Surrogate-model predictions

[ML-predicted HSE06] CuAu-type In0.5Ga0.5As, Mg_{In}-Mn_{i} pair, ordered mixed crystal: Eb (Fermi level in the middle of the gap, energy released on pairing) = 0.84 eV
[ML-predicted HSE06] β-gallium oxide, substitutional As on the Ga site complexed with a vanadium interstitial defect: Eb (Fermi level at the conduction band minimum, energy released on pairing) = 0.8 eV
[ML-predicted HSE06] IGZO (InGaZnO4) (space group P2/m, no. 10), As_{Zn}-Zr_{In} pair, ordered mixed crystal: Eb (Fermi level at the conduction band minimum, energy released on pairing) = -0.15 eV
[ML-estimated HSE06] carbon (C) (space group Fd-3m, no. 227), Ag_{C}-Li_{i} pair: Eb (Ag_{C}⁰ + Li_{i}⁺¹ → (Ag_{C}–Li_{i})⁺¹, energy released on pairing) = 2.42 eV
[ML-estimated HSE06] wurtzite gallium nitride, F_{N}-La_{Ga} pair: Eb (F_{N}⁰ + La_{Ga}⁰ → (F_{N}–La_{Ga})⁰, energy released on pairing) = 1.1 eV
[estimated HSE06] 2H-molybdenum disulfide, Al_{Mo}-N_{S} pair: Eb (Al_{Mo}⁻¹ + N_{S}⁰ + h⁺ → (Al_{Mo}–N_{S})⁰, energy released on pairing) = 0.43 eV
[ML-estimated HSE06] monoclinic zirconia, Ga_{O}-Ti_{Zr} pair: Eb (Fermi level at the conduction band minimum, energy released on pairing) = 0.11 eV
[ML-estimated HSE06] α-quartz germanium dioxide, Nb_{Ge}-Te_{O} pair: Eb (Nb_{Ge}⁺¹ + Te_{O}⁰ → (Nb_{Ge}–Te_{O})⁺¹, energy released on pairing) = 0.44 eV
[surrogate HSE06] zinc-blende AlAs (space group F-43m), Se on As's site next to a vacancy of Al: Eb (Se_{As}⁺¹ + V_{Al}⁻¹ → (Se_{As}–V_{Al})⁰, energy released on pairing) = 1.06 eV
[estimated HSE06] α-alumina, La_{Al}-Si_{O} pair: Eb (La_{Al}⁰ + Si_{O}⁻¹ → (La_{Al}–Si_{O})⁻¹, energy released on pairing) = 0.64 eV
[ML-predicted HSE06] o-hafnium oxide (space group Pca21, no. 29), As_{O}-Co_{i} pair: Eb (As_{O}⁻¹ + Co_{i}⁺¹ → (As_{O}–Co_{i})⁰, energy released on pairing) = 0.77 eV
[estimated HSE06] 4H-silicon carbide (space group P63mc, no. 186), Be_{i}-H_{i} pair: Eb (Be_{i}⁺² + H_{i}⁺¹ → (Be_{i}–H_{i})⁺³, energy released on pairing) = -0.65 eV